# Predictions of a model fitted to DFT for real and hypothetical materials

Within ML-r2SCAN, orthorhombic SrCa₃Y₃Zn₆Ni₁₀ (space group Immm) is found to have a plasma frequency of 3.25 eV.